Q: What does ML-r2SCAN give for Ag2InGaS4 [I-4]?
A: The predicted E_gap is 1.15 eV.